Estimated by a model fitted to DFT

According to surrogate r²SCAN, Bi diffusing interstitially in bixbyite indium sesquioxide (3+ charge state) has a migration barrier of 1.62 eV. At the ML-predicted HSE06 level, N migration by the interstitial mechanism in SiC (P63mc) (4H, charge +1) shows a migration barrier of 2.63 eV.